SrMgTl2 (Cmcm) | ML-DFT (r2SCAN) | average interband contribution to Im(ε) in the 800–2500 nm range 39.3